Machine-learning estimates, not calculations

## Fm-3m ScSe(100) on Fd-3m YNi2(100)
ML-estimated r2SCAN+rVV10 results
work of interfacial separation: 1.88 J/m2

## L12 VIr3(110)/orthorhombic CaBr2(110) interface
ML-estimated r2SCAN+rVV10 results
remark: this method failed a lab check: work of separation
work of interfacial separation: 0.69 J/m2

## P63/mcm Zr5Al3C(10-10) on I-42d CdSiAs2(110)
ML-estimated r2SCAN+rVV10 results
remark: this method failed a lab check: work of separation
work of interfacial separation: 2.22 J/m2

## cubic MgAu(110)/rhombohedral Bi(01-12) interface
ML-estimated r2SCAN+rVV10 results
work of interfacial separation: 1.12 J/m2

## I4/mcm V5Si3(100) on R-3m KLuS2(0001)
ML-estimated r2SCAN+rVV10 results
remark: this method failed a lab check: work of separation
work of interfacial separation: 0.49 J/m2

## fcc Pt(100)/zircon-type CaCrO4(101) interface
ML-estimated r2SCAN+rVV10 results
remark: this method failed a lab check: work of separation
work of interfacial separation: 0.82 J/m2

## hexagonal Tc(0001)/fcc Al(100) interface
ML-estimated r2SCAN+rVV10 results
work of interfacial separation: 4.23 J/m2

## hexagonal Nb2AlC(0001)/cubic SrHg(110) interface
ML-estimated r2SCAN+rVV10 results
work of interfacial separation: 2.28 J/m2

## tetragonal TaAs(001)/orthorhombic Ti6Ge5(010) interface
ML-estimated r2SCAN+rVV10 results
work of interfacial separation: 2.71 J/m2

## rock-salt ThP(100)/AlB2-type YSi2(11-20) interface
ML-estimated r2SCAN+rVV10 results
work of interfacial separation: 1.36 J/m2

## Pm-3m PaIr3(111) on P-62m Pd2Si(11-21)
ML-estimated r2SCAN+rVV10 results
work of interfacial separation: 3.66 J/m2

## Fm-3m Cu(110) on R3c Ag3AsSe3(11-20)
ML-estimated r2SCAN+rVV10 results
remark: this method failed a lab check: work of separation
work of interfacial separation: 1.84 J/m2

## tetragonal V5Si3(110)/cubic GeTe(110) interface
ML-estimated r2SCAN+rVV10 results
remark: this method failed a lab check: work of separation
work of interfacial separation: 2.57 J/m2

## C2/m Ta2Te3(20-1) on R-3c TeO3(01-12)
ML-estimated r2SCAN+rVV10 results
remark: this method failed a lab check: work of separation
work of interfacial separation: 0.76 J/m2

## orthorhombic ZrSi(010)/trigonal Li2CeP2(0001) interface
ML-estimated r2SCAN+rVV10 results
remark: this method failed a lab check: work of separation
work of interfacial separation: 0.69 J/m2

## orthorhombic Pd7Se4(010)/trigonal SiO2(10-10) interface
ML-estimated r2SCAN+rVV10 results
remark: this method failed a lab check: work of separation
work of interfacial separation: 1.61 J/m2